Rough figures, taken from calculations and perturbed at random

Q: What does approximate HSE06 hybrid DFT give for a complex of Ti replacing Hf and Sc replacing Hf in monoclinic HfO2 (space group P21/c, #14) (remark: the host may rearrange around Sc_Hf–Ti_Hf(+1))?
A: The transition level above valence band (+1/0) is 0.29 eV.

Task: estimate the approximate HSE06 hybrid DFT result for a complex of Zr replacing Si and As replacing Si in low quartz (O2Si) (remark: the host may rearrange around As_Si–Zr_Si(-1)).
Answer: transition level above valence band (+1/-1) 4.55 eV

Task: estimate the approximate HSE06 hybrid DFT result for vanadium (V, which isn't a vacancy) on Si's site next to interstitial H in 4H-SiC (space group P63mc).
Answer: transition level above valence band (+1/0) 1.5 eV

Task: estimate the approximate HSE06 hybrid DFT result for a complex of W replacing Hf and Mg replacing Hf in ordered Hf0.5Zr0.5O2 (space group Pc, #7) (chemically ordered alloy) (remark: the host may rearrange around Mg_Hf–W_Hf(+2)).
Answer: transition level above valence band (+2/+1) 0.58 eV

Task: estimate the approximate HSE06 hybrid DFT result for F on O's site next to a vacancy of Sn in rutile SnO2 (space group P42/mnm) (remark: the host may rearrange around F_O–v_Sn(0); F_O–v_Sn can rearrange into a lower defect).
Answer: transition level above valence band (0/-2) 1.81 eV